TiMn<sub>2</sub>Co<sub>5</sub> (space group I4/mmm, #139) by ML-r2SCAN meta-GGA -> longitudinal sound speed 6.13 km/s